Rough figures, taken from calculations and perturbed at random

Formula	Symmetry	System	Functional	Remark	Result
monoclinic HfO₂	P2₁/c	complex formed by a vacancy on the O sublattice and Hf-site Ba	approximate HSE06	-	binding energy (positive if they attract) (Ba_Hf(-2) + v_O(0) → Ba_Hf–v_O(-2)) 0.32 eV
quartz (SiO₂)	P3₂21	silicon–oxygen divacancy	approximate HSE06	-	binding energy (positive if they attract) (v_O(0) + v_Si(-1) → v_O–v_Si(-1)) 5.32 eV
InGaZnO₄ (indium gallium zinc oxide)	P2/m	complex formed by Ga-site Si and O-site F, ordered alloy	approximate HSE06	-	binding energy (positive if they attract) (between neutral defects) -0.51 eV
GaN (gallium nitride)	-	complex formed by a vacancy on the N sublattice and N-site As	approximate HSE06	-	binding energy (positive if they attract) (As_N(0) + v_N(+3) → As_N–v_N(+3)) 0.94 eV
4H-SiC	-	complex formed by a vacancy on the Si sublattice and C-site S	approximate HSE06	S_C–v_Si can rearrange into a lower defect; v_Si(-4) may not be converged; v_Si can rearrange into a lower defect	binding energy (positive if they attract) (Fermi level at the conduction band's bottom) 5.48 eV
β-Si₃N₄	P6₃/m	complex formed by a vacancy on the Si sublattice and Si-site C	approximate HSE06	the host may rearrange around C_Si–v_Si(-2); C_Si–v_Si can rearrange into a lower defect; v_Si can rearrange into a lower defect	binding energy (positive if they attract) (C_Si(0) + v_Si(-2) → C_Si–v_Si(-2)) 1.09 eV
theta-Al₂O₃	-	complex formed by a vacancy on the O sublattice and O-site F	approximate HSE06	-	binding energy (positive if they attract) (F_O(0) + v_O(0) → F_O–v_O(0)) 0.59 eV
alpha-SnO	P4/nmm	Ga on Sn's site next to Na on Sn's site	approximate HSE06	-	binding energy (positive if they attract) (Fermi level at mid-gap) -0.01 eV
ZnO (zinc oxide)	-	complex formed by a vacancy on the Zn sublattice and O-site F	approximate HSE06	-	binding energy (positive if they attract) (F_O(+1) + v_Zn(-1) → F_O–v_Zn(0)) 1.46 eV
GaAs (gallium arsenide)	-	complex formed by a vacancy on the Ga sublattice and As-site N	approximate HSE06	v_Ga can rearrange into a lower defect	binding energy (positive if they attract) (Fermi level at the valence band's top) -0.24 eV
m-ZrO₂	-	complex formed by Zr-site Y and Zr-site Y	approximate HSE06	the host may rearrange around Y_Zr–Y_Zr(+1); the host may rearrange around Y_Zr(+1)	binding energy (positive if they attract) (Y_Zr(0) + Y_Zr(+1) → Y_Zr–Y_Zr(+1)) 1.04 eV
diamond cubic Si	Fd-3m	C on Si's site next to Sn on Si's site	approximate HSE06	-	binding energy (positive if they attract) (Fermi level at the valence band's top) 0.25 eV
ordered Hf₀.₅Zr₀.₅O₂	Pc	complex formed by O-site N and O-site F, ordered alloy	approximate HSE06	-	binding energy (positive if they attract) (F_O(+1) + N_O(+1) → F_O–N_O(+2)) 0.01 eV
beta-Ga₂O₃	C2/m	complex formed by O-site N and Ga-site Mg	approximate HSE06	-	binding energy (positive if they attract) (Fermi level at the conduction band's bottom) -0.81 eV
bixbyite In₂O₃	-	complex formed by a vacancy on the In sublattice and In-site Mg	approximate HSE06	-	binding energy (positive if they attract) (between neutral defects) 1.15 eV
sinoite (Si₂N₂O)	-	complex formed by a H interstitial defect and a H interstitial defect	approximate HSE06	-	binding energy (positive if they attract) (H_i(-1) + H_i(+1) → H_i–H_i(0)) 3.35 eV
zircon-type HfSiO₄	-	complex formed by a vacancy on the Si sublattice and Hf-site Ti	approximate HSE06	Ti_Hf–v_Si(-4) may not be converged; Ti_Hf–v_Si can rearrange into a lower defect; v_Si(-4) may not be converged; v_Si can rearrange into a lower defect	binding energy (positive if they attract) (Ti_Hf(0) + v_Si(-4) → Ti_Hf–v_Si(-4)) 1.22 eV
Ge	-	complex formed by substitutional S and substitutional S	approximate HSE06	-	binding energy (positive if they attract) (between neutral defects) 2.04 eV